Machine-learning estimates, not calculations

{"formula": "baddeleyite (zirconium oxide)", "case": "Zr vacancy next to a Sb substitutional on Zr", "xc": "ML-predicted HSE06 hybrid DFT", "remark": "shallow levels aren't counted", "(3-/5-) thermodynamic transition level above the valence band edge [eV]": 4.27}